V4CrRu3 (space group P4/mmm); ML-r²SCAN; reflectance (633 nm): 58.3 %